Machine-learning estimates, not calculations

Calculations on SrPd2(111) (Fd-3m) deposited on GeSb2Te4(0001) (R-3m) with estimated r2SCAN+rVV10 (remark: this method failed a lab check: work of separation) yield a work of separation (WoS) of 1.27 J m-2. Calculations on Rb2PtS2(011) (Immm) deposited on RbIO3(11-20) (R3m) with estimated r2SCAN+rVV10 yield a work of separation (WoS) of 0.53 J m-2. Calculations on Ta(111) (Im-3m) deposited on PrMg(110) (Pm-3m) with estimated r2SCAN+rVV10 yield a work of separation (WoS) of 2.81 J m-2. Calculations on WC(11-20) (P-6m2) deposited on Ta5Si3(110) (I4/mcm) with estimated r2SCAN+rVV10 yield a work of separation (WoS) of 4.82 J m-2. Calculations on Sr(0001) (P6_3/mmc) deposited on CoSi2(111) (Fm-3m) with estimated r2SCAN+rVV10 yield a work of separation (WoS) of 2.11 J m-2. Calculations on Rh(100) (Fm-3m) deposited on Mo3B2(100) (P4/mbm) with estimated r2SCAN+rVV10 yield a work of separation (WoS) of 5.41 J m-2. With estimated r2SCAN+rVV10, we obtain for NbP(101) (I4_1md) deposited on Pd3Sn(111) (Pm-3m) a work of separation (WoS) of 2.71 J m-2. Calculations on Im-3m Nb(110) on R-3m KLaO2(0001) with estimated r2SCAN+rVV10 (remark: this method failed a lab check: work of separation) yield a work of separation (WoS) of 0.36 J m-2. Calculations on PtSb(10-10) (P6_3/mmc) deposited on TaB(010) (Cmcm) with estimated r2SCAN+rVV10 yield a work of separation (WoS) of 3.45 J m-2. Calculations on Fm-3m PtSn2(110) on Pnnm CaBr2(100) with estimated r2SCAN+rVV10 (remark: this method failed a lab check: work of separation) yield a work of separation (WoS) of 0.23 J m-2. With estimated r2SCAN+rVV10, we obtain for Fm-3m SrO(100) on Fm-3m Cs2PbCl6(110) a work of separation (WoS) of 0.56 J m-2. With estimated r2SCAN+rVV10, we obtain for PdGa(110) (P2_13) deposited on Ta(110) (Im-3m) a work of separation (WoS) of 3.81 J m-2. With estimated r2SCAN+rVV10, we obtain for ThOTe(001) (P4/nmm) deposited on SrH2(011) (Pnma) a work of separation (WoS) of 0.33 J m-2. Calculations on CuAu3(100) (Pm-3m) deposited on Fe2B(101) (I4/mcm) with estimated r2SCAN+rVV10 yield a work of separation (WoS) of 3.27 J m-2. With estimated r2SCAN+rVV10, we obtain for Fm-3m SrSe(100) on P21/c As2S3(010) a work of separation (WoS) of 0.37 J m-2. Calculations on Cu3Au(111) in contact with C-terminated Ti3AlC(001) with estimated r2SCAN+rVV10 (remark: this method has passed no lab check, and failed one on pairs that react) yield an interfacial cleavage energy of 2.81 J m-2. With estimated r2SCAN+rVV10, we obtain for P63/mmc C(0001) on C2/m CuAl(11-2) a work of separation (WoS) of 0.49 J m-2. Calculations on BaSiO3(001) (P2_12_12_1) deposited on La2Si2O7(001) (P2_1/c) with estimated r2SCAN+rVV10 yield a work of separation (WoS) of 0.98 J m-2. Calculations on Cs(111) (Im-3m) deposited on VN(100) (Fm-3m) with estimated r2SCAN+rVV10 yield a work of separation (WoS) of 0.49 J m-2. With estimated r2SCAN+rVV10, we obtain for Tc(10-10) (P6_3/mmc) deposited on BP(100) (F-43m) (remark: this method failed a lab check: work of separation) a work of separation (WoS) of 4.56 J m-2. With estimated r2SCAN+rVV10, we obtain for Pnma Ru4Si3(001) on Fm-3m VH2(111) a work of separation (WoS) of 2.85 J m-2. With estimated r2SCAN+rVV10, we obtain for I4/mmm Y2BiO2(001) on R-3m RbTmO2(10-11) (remark: this method failed a lab check: work of separation) a work of separation (WoS) of 0.54 J m-2. With estimated r2SCAN+rVV10, we obtain for Fm-3m YB12(111) on I4/mmm Li2CN2(101) (remark: this method failed a lab check: work of separation) a work of separation (WoS) of 0.63 J m-2. Calculations on MoO2(100) (P4_2/mnm) deposited on Ti2AlN(10-10) (P6_3/mmc) with estimated r2SCAN+rVV10 yield a work of separation (WoS) of 2.01 J m-2. Calculations on Ca(111) in contact with α-cristobalite-type SiO2(001) with estimated r2SCAN+rVV10 (remark: this method failed a lab check: a work of adhesion's change between two substrates) yield an interfacial cleavage energy of 2.82 J m-2. With estimated r2SCAN+rVV10, we obtain for Pa-3 PdAs2(110) on P6/mmm TaB2(10-11) a work of separation (WoS) of 1.92 J m-2. With estimated r2SCAN+rVV10, we obtain for Pm-3m ScRh3(100) on P42/nmc HfO2(001) (remark: this method failed a lab check: work of separation) a work of separation (WoS) of 2.13 J m-2. With estimated r2SCAN+rVV10, we obtain for W(110) (Im-3m) deposited on Tm(10-10) (P6_3/mmc) a work of separation (WoS) of 3.51 J m-2. Calculations on Au(001) on Ti-ended CaTiO3(010) (orthorhombic perovskite structure) with estimated r2SCAN+rVV10 (remark: this method failed a lab check: a work of adhesion's change between two substrates) yield an interfacial cleavage energy of 0.86 J m-2. With estimated r2SCAN+rVV10, we obtain for BaAgSb(0001) (P6_3/mmc) deposited on IrF3(0001) (R-3c) a work of separation (WoS) of 2.34 J m-2. Calculations on Pm-3m CoAl(110) on P6422 TaSi2(0001) with estimated r2SCAN+rVV10 yield a work of separation (WoS) of 4.19 J m-2. Calculations on GaO2H(100) (Pnma) deposited on Ge(100) (Fd-3m) with estimated r2SCAN+rVV10 yield a work of separation (WoS) of 0.55 J m-2.